Estimated by a model fitted to DFT

* α-quartz silica, (As$_{Si}$ + K$_{i}$) complex: surrogate DFT-HSE06 pairing energy for Fermi level at the conduction band minimum (> 0 is attractive) 0.68 eV
* diamond cubic Si [Fd-3m], P on Si's site next to interstitial Ni: ML-DFT-HSE06 pairing energy for neutral pair from neutral constituents (> 0 is attractive) -0.07 eV
* θ-alumina, (Nb$_{Al}$ + Na$_{i}$) complex: estimated DFT-HSE06 pairing energy for neutral pair from neutral constituents (> 0 is attractive) 1.37 eV
* wurtzite GaN [P63mc], Si on Ga's site next to interstitial C: estimated DFT-HSE06 pairing energy for Si$_{Ga}$[+] + C$_{i}$[0] → (Si$_{Ga}$–C$_{i}$)[+] (> 0 is attractive) 0.4 eV
* monoclinic gallium oxide, (As$_{O}$ + V$_{O}$) complex: ML-estimated DFT-HSE06 pairing energy for As$_{O}$[5+] + V$_{O}$[2+] → (As$_{O}$–V$_{O}$)[7+] (> 0 is attractive) -2.2 eV
* cassiterite (tin dioxide), (Ag$_{Sn}$ + Zn$_{Sn}$) complex: estimated DFT-HSE06 pairing energy for Fermi level at the valence band maximum (> 0 is attractive) 0.69 eV
* monoclinic HfO2 [P21/c], Ba on Hf's site next to Cd on Hf's site: estimated DFT-HSE06 pairing energy for Ba$_{Hf}$[-] + Cd$_{Hf}$[2-] → (Ba$_{Hf}$–Cd$_{Hf}$)[3-] (> 0 is attractive) 0.52 eV
* beta-Si3N4 [P63/m], vacancy of N next to interstitial Cr: ML-predicted DFT-HSE06 pairing energy for V$_{N}$[+] + Cr$_{i}$[2+] → (V$_{N}$–Cr$_{i}$)[3+] (> 0 is attractive) 0.06 eV
* 2H-tungsten diselenide [No. 194], (Cd$_{W}$ + Zr$_{W}$) complex: ML-estimated DFT-HSE06 pairing energy for Cd$_{W}$[-] + Zr$_{W}$[-] → (Cd$_{W}$–Zr$_{W}$)[2-] (> 0 is attractive) 0.24 eV
* ZrSiO4 [I41/amd], C on O's site next to a vacancy of Si: surrogate DFT-HSE06 pairing energy for neutral pair from neutral constituents (> 0 is attractive) 7.54 eV
* zinc-blende ZnS [No. 216], (I$_{S}$ + Na$_{Zn}$) complex: ML-DFT-HSE06 pairing energy for Fermi level at the conduction band minimum (> 0 is attractive) 0.4 eV
* bixbyite indium oxide, (F$_{O}$ + S$_{O}$) complex: ML-estimated DFT-HSE06 pairing energy for Fermi level at the conduction band minimum (> 0 is attractive) 0.17 eV
* 4H-SiC [P63mc], Ag on C's site next to interstitial Cu: ML-predicted DFT-HSE06 pairing energy for Ag$_{C}$[3-] + Cu$_{i}$[+] → (Ag$_{C}$–Cu$_{i}$)[2-] (> 0 is attractive) 2.2 eV
* magnesium oxide, (C$_{Mg}$ + Sc$_{Mg}$) complex: ML-DFT-HSE06 pairing energy for Fermi level in the middle of the gap (> 0 is attractive) -0.17 eV
* sinoite (disilicon dinitride oxide), (Ba$_{Si}$ + Ti$_{Si}$) complex: ML-estimated DFT-HSE06 pairing energy for Ba$_{Si}$[2-] + Ti$_{Si}$[-] → (Ba$_{Si}$–Ti$_{Si}$)[3-] (> 0 is attractive) -0.86 eV
* cadmium telluride, Te interstitial next to a vanadium interstitial defect: ML-predicted DFT-HSE06 pairing energy for Fermi level at the conduction band minimum (> 0 is attractive) 0.55 eV
* m-zirconia, (F$_{i}$ + N$_{i}$) complex: ML-estimated DFT-HSE06 pairing energy for F$_{i}$[-] + N$_{i}$[+] → (F$_{i}$–N$_{i}$)[0] (> 0 is attractive) 0.94 eV
* cubic diamond (carbon), (Ti$_{C}$ + Na$_{i}$) complex: ML-DFT-HSE06 pairing energy for Ti$_{C}$[0] + Na$_{i}$[+] → (Ti$_{C}$–Na$_{i}$)[+] (> 0 is attractive) 0.56 eV
* indium phosphide, (Be$_{In}$ + O$_{P}$) complex: ML-estimated DFT-HSE06 pairing energy for neutral pair from neutral constituents (> 0 is attractive) 1.85 eV
* c-boron nitride, (Si$_{B}$ + Zr$_{B}$) complex: ML-DFT-HSE06 pairing energy for Si$_{B}$[+] + Zr$_{B}$[0] → (Si$_{B}$–Zr$_{B}$)[+] (> 0 is attractive) 0.34 eV
* cubic yttrium oxide, (Cu$_{Y}$ + F$_{i}$) complex: ML-predicted DFT-HSE06 pairing energy for neutral pair from neutral constituents (> 0 is attractive) 1.29 eV
* IGZO [No. 10], (Al$_{In}$ + O$_{i}$) complex, atomically ordered alloy: surrogate DFT-HSE06 pairing energy for Al$_{In}$[0] + O$_{i}$[+] → (Al$_{In}$–O$_{i}$)[+] (> 0 is attractive) 0.55 eV
* cubic ceria, (F$_{O}$ + Mo$_{Ce}$) complex: estimated DFT-HSE06 pairing energy for neutral pair from neutral constituents (> 0 is attractive) 0.56 eV
* HfZrO4 [Pc], B on Zr's site next to W on Zr's site, an ordered alloy: estimated DFT-HSE06 pairing energy for B$_{Zr}$[-] + W$_{Zr}$[3-] → (B$_{Zr}$–W$_{Zr}$)[4-] (> 0 is attractive) 0.05 eV
* gallium phosphide, (W$_{Ga}$ + V$_{Ga}$) complex: surrogate DFT-HSE06 pairing energy for W$_{Ga}$[2+] + V$_{Ga}$[-] → (W$_{Ga}$–V$_{Ga}$)[+] (> 0 is attractive) 1.1 eV
* 2H-molybdenum disulfide, (S$_{Mo}$ + Ni$_{i}$) complex: surrogate DFT-HSE06 pairing energy for S$_{Mo}$[0] + Ni$_{i}$[0] → (S$_{Mo}$–Ni$_{i}$)[0] (> 0 is attractive) 0.97 eV
* aluminum nitride, (Sn$_{Al}$ + Ti$_{Al}$) complex: surrogate DFT-HSE06 pairing energy for Fermi level at the valence band maximum (> 0 is attractive) -0.53 eV
* hexagonal La2O3 [P-3m1], C on La's site next to Cu on La's site: surrogate DFT-HSE06 pairing energy for C$_{La}$[5-] + Cu$_{La}$[2-] → (C$_{La}$–Cu$_{La}$)[7-] (> 0 is attractive) -0.6 eV
* rutile (titanium dioxide), (In$_{Ti}$ + Se$_{O}$) complex: ML-predicted DFT-HSE06 pairing energy for In$_{Ti}$[-] + Se$_{O}$[2+] → (In$_{Ti}$–Se$_{O}$)[+] (> 0 is attractive) 0.22 eV
* gallium arsenide, (Hf$_{Ga}$ + Si$_{As}$) complex: ML-DFT-HSE06 pairing energy for Fermi level at the valence band maximum (> 0 is attractive) 0.41 eV
* α-quartz GeO2 [P3121], F on O's site next to interstitial Ni: estimated DFT-HSE06 pairing energy for F$_{O}$[+] + Ni$_{i}$[0] → (F$_{O}$–Ni$_{i}$)[+] (> 0 is attractive) 0.57 eV